- c-BN(110)–Pt2Ge interface: ML-r²SCAN with HSE06 band edges (remark: this method failed a lab check) electron injection barrier 2.85 eV
- rocksalt rhodium monohydride (110) surface: ML-DFT (r2SCAN) surface energy per unit area 1.58 J m-2
- Sm2LuZrO8 (Cm): ML-DFT (r2SCAN) electron effective mass 5.8 m0
- melt-quenched amorphous silicon yttrium aluminum oxynitride (Y/(Si+Y+Al) = 0.34, Al/(Si+Y+Al) = 0.09, N/(N+O) = 0.31): ML-hybrid DFT (HSE06) (remark: a learned potential made the glass) predicted band gap Eg including band-tail states 4.52 eV
- amorphous P42Te35S19Se4: ML-r²SCAN with HSE06's shift (remark: a learned potential made the glass; this method failed a lab check) predicted Tauc band gap 0.90 eV
- Na4ZrO4 (P-421c): ML-DFT (r2SCAN) G 24.1 GPa
- In0.3125Ga0.6875As0.1875P0.8125/In0.1875Ga0.8125As0.5625P0.4375 heterostructure, (001) orientation, at the in-plane lattice constant of In0.1875Ga0.8125P: ML-HSE06 with spin–orbit coupling (remark: this method failed a lab check) conduction band lineup (In0.1875Ga0.8125As0.5625P0.4375 measured from In0.3125Ga0.6875As0.1875P0.8125) -0.07 eV
- Ca3Hf2O7 (Ccce): ML-DFT (r2SCAN) electron effective mass 0.79 m0